Learned estimates of DFT results for possibly hypothetical materials:

TaGeB (0001) surface in P3₂12 by ML-r2SCAN → surface energy per unit area 1.7 J m-2
Y₂InAsGe (010) surface in Pmc2₁ by ML-r2SCAN → surface energy per unit area 0.9 J m-2
K₂Ba(O₂)₂ (001) surface in I4/mmm by ML-r2SCAN → surface energy per unit area 0.2 J m-2
NdFeGe₂O₇ (001) surface in P2₁/c by ML-r2SCAN+U → surface energy per unit area 1.1 J m-2
Sc5SbTe4 in R-3m, (01-15) surface by ML-r2SCAN+rVV10 → surface energy per unit area 0.8 J m-2
metallic rhodium (Rh) in P4₁32, (110) surface by ML-r2SCAN → surface energy per unit area 2.5 J m-2
Tb₃In₂S (103) surface in Immm by ML-r2SCAN+rVV10 → surface energy per unit area 1.0 J m-2
Sc₂Pd₃PtIn₂ (100) surface in Pm3̄n by ML-r2SCAN → surface energy per unit area 1.5 J m-2
W₅Ge₃ (111) surface in I4/mcm by ML-LDA → surface energy per unit area 1.9 J m-2
Sr₃Ba₃HfSn₅O₁₈ (101) surface in P2₁/m by ML-r2SCAN → surface energy per unit area 1.2 J m-2
BaSr₂Pt₂ (301) surface in P4/mbm by ML-r2SCAN → surface energy per unit area 0.6 J m-2
C6H3KN8O9 in P-1, (001) surface by ML-r2SCAN → surface energy per unit area 0.1 J m-2
BiNb3O9 in P21, (101) surface by ML-PBEsol → surface energy per unit area 0.8 J m-2
ThGa3 in Pm-3m, (310) surface by ML-r2SCAN → surface energy per unit area 1.0 J m-2
Ba₆PtO₈ (210) surface in Fm3̄m by ML-r2SCAN → surface energy per unit area 0.7 J m-2
Sc₇Au(PO₄)₈ (110) surface in C2/m by ML-r2SCAN → surface energy per unit area 0.7 J m-2
Cs2TeO4 in Fd-3m, (111) surface by ML-r2SCAN → surface energy per unit area 0.3 J m-2
CaBe₃O₄ (213̄0) surface in P6₃mc by ML-r2SCAN → surface energy per unit area 1.1 J m-2
Pd₆Si₅Ru (101) surface in Immm by ML-r2SCAN → surface energy per unit area 1.2 J m-2
Ca₆LaN₂ (112̄2) surface in P3̄m1 by ML-r2SCAN → surface energy per unit area 0.6 J m-2
anhydrous ammonia (NH₃) in P6₃mc, (101̄0) surface by ML-r2SCAN → surface energy per unit area 0.2 J m-2
TiNb₃C₄ (010) surface in Cmmm by ML-r2SCAN → surface energy per unit area 1.6 J m-2
Ca₃ZnO₄ (0001) surface in P6₃mc by ML-r2SCAN → surface energy per unit area 0.8 J m-2
KPb₃Se₄ (111) surface in Cmmm by ML-r2SCAN+rVV10 → surface energy per unit area 0.4 J m-2
DyAc₃O₆ (0001) surface in R3 by ML-r2SCAN → surface energy per unit area 1.0 J m-2
Dy₂NiAs₂ (112̄1) surface in P6₃/mmc by ML-r2SCAN+rVV10 → surface energy per unit area 1.4 J m-2
Fe4CoGa2P in I4/mcm, (312) surface by ML-r2SCAN → surface energy per unit area 1.6 J m-2
olivine-type Mg₂SnS₄ (101) surface by ML-r2SCAN+rVV10 → surface energy per unit area 0.7 J m-2
BaRhGa₄ (001) surface in Pmma by ML-r2SCAN → surface energy per unit area 0.7 J m-2
ordered Ba₀.₅Sr₃.₅AgO₈ (113) surface in P4/mnc by ML-r2SCAN+U+rVV10 → surface energy per unit area 0.9 J m-2
ordered GaSb₀.₅As₀.₅ (102) surface in P2₁2₁2₁ by ML-r2SCAN+rVV10 → surface energy per unit area 0.7 J m-2
SrBe₂S₂ (112) surface in P4/nmm by ML-r2SCAN → surface energy per unit area 0.4 J m-2